Estimated by a model fitted to DFT

Compound, Method, Remark, Result
V(110)/Mo-terminated Mo3Si(001) (A15 structure) interface, estimated r2SCAN+rVV10, "this method has passed no lab check, and failed one on pairs that react", ideal work of separation (W_sep) 5.2 J m⁻²
CaAg(111)/AgGaTe2(103), estimated r2SCAN+rVV10, this method failed a lab check: work of separation, separation work 1.4 J m⁻²
Pd(111)/MgSiN2(100) (β-NaFeO2 structure) interface, estimated r2SCAN+rVV10, this method failed its lab check, ideal work of separation (W_sep) 2.3 J m⁻²
DyH2(111)/PtIn2(110), estimated r2SCAN+rVV10, -, separation work 1.7 J m⁻²
NbRh3(100)/Pt3Si(110), estimated r2SCAN+rVV10, -, separation work 4.8 J m⁻²
CoSn(10-10)/cubic C(111), estimated r2SCAN+rVV10, this method failed a lab check: work of separation, separation work 4.5 J m⁻²
ZrTe(11-20)/SnTe(100), estimated r2SCAN+rVV10, this method failed a lab check: work of separation, separation work 1.2 J m⁻²
PdHg(101)/LaBi(100), estimated r2SCAN+rVV10, -, separation work 1.3 J m⁻²
I4/mcm V5Si3(100) on Pm-3m TmIn3(100), estimated r2SCAN+rVV10, -, separation work 3.4 J m⁻²
Hf5Ge3(10-10)/ZrGe(110), estimated r2SCAN+rVV10, -, separation work 3.8 J m⁻²
tetragonal MoO2(100)/Ir(100), estimated r2SCAN+rVV10, -, separation work 2.7 J m⁻²
hexagonal Co(0001)/ZnTe(110), estimated r2SCAN+rVV10, this method failed a lab check: work of separation, separation work 1.4 J m⁻²
DyH2(110)/KCl(110), estimated r2SCAN+rVV10, this method failed a lab check: work of separation, separation work 0.4 J m⁻²
WN(10-10)/ScTe(10-10), estimated r2SCAN+rVV10, -, separation work 0.5 J m⁻²
AlB2(0001)/BeTe(111)B, estimated r2SCAN+rVV10, this method failed a lab check: work of separation, separation work 0.8 J m⁻²
V(110)/Mo(110), estimated r2SCAN+rVV10, -, separation work 5.6 J m⁻²
F-43m BN(110) on F-43m LiAlGe(110), estimated r2SCAN+rVV10, -, separation work 0.8 J m⁻²
Bi(0001)/Co-terminated CoSi(111) (FeSi structure) interface, estimated r2SCAN+rVV10, "this method has passed no lab check, and failed one on pairs that react", ideal work of separation (W_sep) 1 J m⁻²
Pd13Te3(111)/RbSmSe2(0001), estimated r2SCAN+rVV10, this method failed a lab check: work of separation, separation work 0.6 J m⁻²
CaHCl(001)/ZnAl2Se4(100), estimated r2SCAN+rVV10, -, separation work 0.2 J m⁻²
tetragonal MoO2(101)/CoSi2(111), estimated r2SCAN+rVV10, -, separation work 2.1 J m⁻²
NiAs(10-10)/Ni3Se2(01-12), estimated r2SCAN+rVV10, -, separation work 1.1 J m⁻²
HfRu(110)/Tl(10-11), estimated r2SCAN+rVV10, -, separation work 2 J m⁻²
Mo2B(001)/ScAl3(100), estimated r2SCAN+rVV10, -, separation work 4.6 J m⁻²
NbIr(101)/MgB9N(0001), estimated r2SCAN+rVV10, this method failed a lab check: work of separation, separation work 5 J m⁻²
HfTe2(0001)/PtSn(10-10), estimated r2SCAN+rVV10, -, separation work 0.5 J m⁻²
Cu3Au(111)/Sn-terminated SrSnO3(010) (orthorhombic perovskite structure) interface, estimated r2SCAN+rVV10, this method failed a lab check: a work of adhesion's change between two substrates, ideal work of separation (W_sep) 1.5 J m⁻²
P41212 TeO2(100) on R-3m LaCuO2(01-12), estimated r2SCAN+rVV10, -, separation work 0.6 J m⁻²
Ni(111)/MoO2(−101) (tugarinovite structure) interface, estimated r2SCAN+rVV10, "this method has passed no lab check, and failed one on pairs that react", ideal work of separation (W_sep) 1.8 J m⁻²
Zr(10-11)/TaN(10-10) (P-62m), estimated r2SCAN+rVV10, -, separation work 5.2 J m⁻²
P42/mnm TaO2(110) on I4/m Nb5Se4(100), estimated r2SCAN+rVV10, -, separation work 0.5 J m⁻²
LuS(100)/HfN(100), estimated r2SCAN+rVV10, -, separation work 1.1 J m⁻²